According to ML-DFT-r2SCAN, rhombohedral Se2Te3(11-20) surface (R32, rhombohedral) has a surface energy per unit area of 0.16 J/m2.
At the ML-DFT-r2SCAN level, orthorhombic Ag2LiSn (Pmma, orthorhombic) shows an E_form of -0.15 eV atom⁻¹.
At the ML model of a dielectric-dependent hybrid + spin-orbit coupling level, K0.5Na0.5TaO3/Ba0.5Pb0.5TiO3 on Sr0.5Pb0.5ZrO3(001) (remark: this method failed a lab check) shows a valence-band offset (first layer minus the second layer) of -0.58 eV.
At the ML-r2SCAN+rVV10 level, orthorhombic CaIn2O4(101) surface (Pnma, orthorhombic) shows a surface energy per unit area of 1.61 J/m2.
According to ML-r2SCAN+rVV10, monoclinic La3Se6Sr2(10-1) surface (C2/m, monoclinic) has a work function of 2.66 eV.
According to ML-r2SCAN+rVV10, monoclinic CuLiLu2Se4 (P2_1/c, monoclinic) has a predicted band gap E_g of 1.50 eV.
At the ML-DFT-r2SCAN level, tetragonal Mn2O4Sn (P4_122, tetragonal) (remark: without LO-TO splitting) shows a highest Γ-point phonon frequency of 625 cm^-1.
At the ML-r2SCAN+rVV10 level, melt-quenched amorphous B0.69Si0.17Ca0.14Ox (remark: a learned potential made the glass) shows a ρ of 2.23 g/cm^3.
According to ML-DFT-PBEsol, MoSiAsP (Pnma) has a modulus of elasticity in shear of 104 GPa.
At the ML-HSE06 + spin-orbit coupling level, In0.375Ga0.625As0.4375Sb0.5625/GaAs1−xSbx (x = 0.75), coherently strained to (001)-oriented InAs (remark: this method failed a lab check) shows a valence-band offset (first layer minus the second layer) of -0.13 eV.
At the ML-DFT-r2SCAN level, rhombohedral Ca16GeS32Si7 (R-3, rhombohedral) shows an incompressibility of 49.2 GPa.
At the ML-DFT-r2SCAN level, a TcRe electrode on Al2O3 (remark: a learned potential made the glass; this method failed a lab check) shows an EWF of 4.19 eV.